Surrogate-model predictions

Crystal	Theory	Remark	W$_{sep}$ [J m⁻²]
cubic ZrRh$_3$(110)/face-centered cubic Rh(100)	ML-estimated r2SCAN+rVV10	-	4.9
body-centered cubic Nb(111)/rhombohedral RbTbSe$_2$(10$\bar{1}$1)	ML-estimated r2SCAN+rVV10	this method failed a lab check: work of separation	1.31